Estimates from a network trained on simulations for materials that may not exist (not simulated directly)

TaMn3 (Pm-3m) by ML-r²SCAN => compression modulus 108 GPa